CaSnB2S6 (R-3) by ML-r²SCANh → static permittivity 11.5
monoclinic N2 O3 Ti3 (Cm) by ML-r²SCAN → static permittivity 39.2